{"compound": "orthorhombic Ag2SiSe2S(310) surface", "space_group": "Cmc21", "method": "ML-r2SCAN+rVV10", "ionization potential (IP) [eV]": 5.74}
{"compound": "amorphous Al43Mg29Si28 oxide", "method": "ML-r2SCAN", "remark": "a learned potential made the glass", "form. energy [eV/atom]": -3.00}